Neural-network predictions for real and hypothetical materials

ML-r2SCAN+rVV10 run on stack of two NbCoTe4 monolayers (remark: this method failed a lab check) finished: work of separation = 0.365 J/m²
ML-r2SCAN+rVV10 run on stack of two Ni2SbTe2 monolayers (remark: this method failed a lab check) finished: work of separation = 0.423 J/m²